Estimates, from a fitted model

For each compound: ML-estimated work function [eV]; ML-estimated Young's modulus [GPa]; ML-estimated thermal conductivity [W/(m K)]; ML-estimated Debye temperature [K]
Nb₄CoAs₂O₁₄ | 5.4, 133, 1.65, 432
trigonal SbTeBr [P3m1] | 5.2, 28.4, 0.98, 148
K₂Ge₈As₃Se₂₄ | 5.1, 26.1, 0.78, 168
HgH₂C₂BrN₃ | 5.1, 15.6, 1.14, 159
MgCuSeF | 5.2, 81, 1.75, 311
tetragonal Y₄AlSbS₉ [P4₁2₁2] | 4.9, 76, 0.92, 307
Bi₁.₇₁Sb₀.₂₉Te₁.₈₅Se₁.₁₅ | 5.1, 50.0, 0.81, 168
Al₀.₆₄La₀.₀₆₅In₀.₀₆₅Ga₀.₂₃N | 4.8, 251, 6.8, 683
NaCr₀.₃Sb₀.₇Te₂ | 4.5, 33.8, 0.63, 172
TlHoTe₂ | 3.8, 50, 0.96, 157
AgAu₄Br₁₃ | 5.8, 16.0, 0.416, 113
C₅Y₈ | 3.1, 79, 7.0, 310
Rb₂HgTeSe | 3.9, 22.2, 0.493, 126
GdSn₁.₇Si₀.₃ | 4.0, 89, 12.2, 229
ordered HgTe₀.₂₅Se₀.₇₅ | 5.1, 38.7, 0.91, 146
CrAsS₄ | 4.9, 48.2, 3.76, 268
GeHg₂ | 4.3, 35.4, 11.8, 123
MnCa₉ | 2.8, 21.6, 17.1, 220
Rb₅CdMo₂Cl₁₅ | 5.0, 20.6, 0.74, 171
Bi2Te1.8S0.2Se | 5.1, 48.6, 0.76, 166
SbP₃ | 4.6, 61, 6.6, 269
ZrS₀.₂₁Se₁.₇₉ | 5.3, 59, 3.98, 224
orthorhombic P₀.₉₉Sb₀.₀₁ [Cmce] | 4.2, 51, 23.2, 299
cubic Y₀.₉Tb₀.₁B₆ [Pm3̄m] | 4.9, 198, 39.5, 682